{"compound": "Nb0.49Ta0.26Bi0.25O2.25 glass", "method": "ML-r2SCAN+rVV10", "remark": "a learned potential made the glass", "Young's modulus [GPa]": 67}